Machine-learning estimates for materials that may not exist.

formula & method & remark & electron barrier [eV] \\
\hline
1L Sb2Te3 supported on Os (0001) & ML-r2SCAN+rVV10 with HSE06 band edges & this method failed a lab check & -0.22 \\
monolayer WSSe (S side down) on In(001) & ML-r2SCAN+rVV10 with HSE06 band edges & this method failed a lab check & 0.36 \\
1L TiS3 supported on TiC (100) & ML-r2SCAN+rVV10 with HSE06 band edges & this method failed a lab check & 0.24 \\
1L PdSe2 supported on TiN (110) & ML-r2SCAN+rVV10 with HSE06 band edges & this method failed a lab check & 0.98 \\
1L ZrS3 supported on Td-WTe2 & ML-r2SCAN+rVV10 with HSE06 band edges & this method failed a lab check & 0.20 \\
1L GaTe supported on Td-MoTe2 & ML-r2SCAN+rVV10 with HSE06 band edges & this method failed a lab check & 1.21 \\
1L BiOI supported on Nb2CS2 & ML-r2SCAN+rVV10 with HSE06 band edges & this method failed a lab check & 0.89 \\
monolayer h-BN on PdC(100) & ML-r2SCAN+rVV10 with HSE06 band edges & this method failed a lab check & 3.05 \\